Estimates, from a fitted model

For each compound: ML-estimated static dielectric constant; ML-estimated linear thermal expansion coefficient [ppm/K]; ML-estimated thermal conductivity [W/(m K)]; ML-estimated band gap energy [eV]
Ba2La0.0306NbCr0.0054InO6.05, 31, 8.1, 3.45, 3.5
ZrEuSbO6, 18, 5.1, 5.9, 3.4
EuBa2Ge2O7, 11, 10.2, 2.12, 2.7
Tl3TbSe3, 30, 16.1, 0.53, 1.1
TaGdSiS6, 18, 11.1, 1.43, 2.0
CdTaSe2F3, 13, 13.6, 1.10, 2.1
TiNdAsO6 (Pnma, No. 62), 20, 7.2, 3.25, 3.4
InAlTeO6, 11, 5.5, 12.7, 4.0
Ba0.68Sr0.32MnO3, 33, 10.4, 2.19, 2.2
BaAl2H12C2O14 (P-1, No. 2), 6.6, 21.6, 1.28, 6.4
CdY2O4, 13, 7.6, 4.99, 4.2
SiPtO4, 7.1, 5.9, 18.7, 2.4
Ag3InSe3O12, 9, 16.9, 1.08, 2.9
NdB3Zn4O10, 10, 7.4, 2.80, 3.7
TbN2, 20, 10.3, 11.4, 1.0
YbZrTaO6 (Pbcn), 23, 6.2, 3.55, 4.1
Li3.12P0.75As0.25O4, 6.1, 18.1, 3.24, 6.9
YbCoO(PO4), 11, 7.7, 3.70, 3.4
W3I7 (Cmce, No. 64), 7.5, 21.5, 1.51, 1.6
LaMgCl5, 8, 22.1, 1.22, 6.9
RbAsO3, 6.6, 28.6, 2.18, 4.9
Sn2Co2Mg2BaP6, 22, 11.5, 2.68, 0.66
SnCdSb2, 17, 5.8, 3.41, 0.09
Sr3GeRuSe4S3, 12, 13.7, 0.73, 1.4
O8Pt3Sn, 12, 4.7, 34.1, 1.8
Mg0.92Fe0.08O, 11, 11.5, 10.0, 4.5
Er2Ca3B4S12, 12, 11.1, 1.69, 2.9
NiC4I2O4, 4.4, 17.9, 3.15, 2.9
Ba1.7Ce0.018NbO6.04Pb0.3Yb, 39, 8.5, 2.23, 3.6
MgSr2Ge2S7, 9, 12.6, 1.12, 3.2
CoCu2Ge2O7, 10, 8.3, 4.48, 2.7
BiTlO3, 39, 12.8, 1.18, 1.9